Q: What does ML-DFT (r2SCAN) give for InZn3Ga3 (P63/m)?
A: The estimated band gap is 0.0 eV.

Task: estimate the ML-DFT (r2SCAN) result for the (203) surface of SrTa3NbO11 (P42/nmc) (from the bulk band edges).
Answer: E$_{vac}$ − E$_{VBM}$ 7.3 eV

Q: What does ML-r2SCAN+rVV10 give for the Ga(010)/sinoite-structured Si$_{2}$N$_{2}$O(010) interface (remark: this method failed a lab check)?
A: The work of separation is 1.7 J m-2.

Q: What does ML-hybrid DFT (HSE06) give for O$_{10}$Pb$_{2}$Ta$_{3}$Tl (P4/mmm)?
A: The high-frequency relative permittivity is 5.3.